Machine-learning estimates, not calculations

- AlP(110) on top of AgAuF₄(110): estimated r2SCAN+rVV10 ideal work of separation 1.2 J m-2
- P4mm BaTiO3(100) on I4/mmm Rb2CaH4(001): estimated r2SCAN+rVV10 ideal work of separation 0.8 J m-2
- FeNi(100) on top of B₆O(011̄2): estimated r2SCAN+rVV10 (remark: this method failed a lab check: work of separation) ideal work of separation 3.5 J m-2
- P4/mmm PdHg(110) on Pm-3m KMgH3(110): estimated r2SCAN+rVV10 (remark: this method failed a lab check: work of separation) ideal work of separation 1.1 J m-2
- HfSi(001) on top of Nb₂B₃(010): estimated r2SCAN+rVV10 ideal work of separation 3.7 J m-2
- YB₁₂(111) on top of Hf₂Ge(112): estimated r2SCAN+rVV10 ideal work of separation 5.1 J m-2
- Pm-3m YPt3(100) on Fm-3m KH(100): estimated r2SCAN+rVV10 (remark: this method failed a lab check: work of separation) ideal work of separation 1.7 J m-2
- MgBr₂(0001) on top of Sr₂TiO₄(001): estimated r2SCAN+rVV10 ideal work of separation 0.3 J m-2
- Mo₂N(101) on top of Cu₃Al(100): estimated r2SCAN+rVV10 ideal work of separation 3.9 J m-2
- Na(100) on top of hexagonal Co(101̄1): estimated r2SCAN+rVV10 ideal work of separation 1.5 J m-2
- PtSi(101) on top of Sb₂Te₂Se(0001): estimated r2SCAN+rVV10 (remark: this method failed a lab check: work of separation) ideal work of separation 0.8 J m-2
- AuSn₄(110) on top of TlI(001): estimated r2SCAN+rVV10 (remark: this method failed a lab check: work of separation) ideal work of separation 0.4 J m-2
- Ti₃AlC(100) on top of CoPt(100): estimated r2SCAN+rVV10 ideal work of separation 4.6 J m-2
- LaGa₂(101̄2) on top of PbS(100): estimated r2SCAN+rVV10 (remark: this method failed a lab check: work of separation) ideal work of separation 1.5 J m-2
- AlInP₂(100) [zincblende (110)] on top of AgCoO₂(101̄0): estimated r2SCAN+rVV10 ideal work of separation 1.5 J m-2
- Cmc21 Si2N2O(110) on I-43d Sc4C3(100): estimated r2SCAN+rVV10 ideal work of separation 3 J m-2